Estimated by a model fitted to DFT

Na2PtO2(011) deposited on Si2N2O(110) was studied in ML-predicted r²SCAN+rVV10, where its interface separation energy equals 1.78 J/m².

Pm-3n Mo3Ge(111) on Pnma Ca2GeO4(101) was studied in ML-predicted r²SCAN+rVV10 (remark: this method failed a lab check: work of separation), where its interface separation energy equals 1.53 J/m².

Within ML-predicted r²SCAN+rVV10, Ti-terminated Ti2SC(0001) covered by Zn(0001) (remark: this method has passed no lab check, and failed one on pairs that react) is found to have a work of interfacial separation per unit area of 3.33 J/m².

Ag2F(01-11) deposited on B6As(10-11) was studied in ML-predicted r²SCAN+rVV10 (remark: this method failed a lab check: work of separation), where its interface separation energy equals 2.1 J/m².

Within ML-predicted r²SCAN+rVV10, YCu5(0001) deposited on BaSnO3(100) (remark: this method failed a lab check: work of separation) is found to have an interface separation energy of 3.04 J/m².

Within ML-predicted r²SCAN+rVV10, P42/mnm MgH2(100) on Fm-3m TmN(100) is found to have an interface separation energy of 0.7 J/m².

Within ML-predicted r²SCAN+rVV10, Ir(110) deposited on PbTe(110) (remark: this method failed a lab check: work of separation) is found to have an interface separation energy of 2.27 J/m².

Ru(0001) deposited on Ba2ZnAs2(010) was studied in ML-predicted r²SCAN+rVV10 (remark: this method failed a lab check: work of separation), where its interface separation energy equals 1.55 J/m².

LaRu2(110) deposited on ZnSnF6(01-12) was studied in ML-predicted r²SCAN+rVV10 (remark: this method failed a lab check: work of separation), where its interface separation energy equals 2.29 J/m².

CaSO4(001) deposited on Sb2TeSe2(0001) was studied in ML-predicted r²SCAN+rVV10, where its interface separation energy equals 0.24 J/m².

Pd2Si(0001) deposited on PrMg2(111) was studied in ML-predicted r²SCAN+rVV10, where its interface separation energy equals 3.06 J/m².

ScAlN2(110) [wurtzite (10-10)] deposited on rhombohedral GeTe(11-20) was studied in ML-predicted r²SCAN+rVV10, where its interface separation energy equals 1.06 J/m².

Nb3Au(111) deposited on Pd2Si(0001) was studied in ML-predicted r²SCAN+rVV10, where its interface separation energy equals 3.76 J/m².

SnO2(100) covered by Zn(0001) was studied in ML-predicted r²SCAN+rVV10 (remark: this method failed a lab check: a work of adhesion's change between two substrates), where its work of interfacial separation per unit area equals 0.85 J/m².

Within ML-predicted r²SCAN+rVV10, Cmcm V2B3(010) on P-3m1 Ta2C(0001) is found to have an interface separation energy of 5.12 J/m².

Cu(111) deposited on PaN(111) was studied in ML-predicted r²SCAN+rVV10, where its interface separation energy equals 3.48 J/m².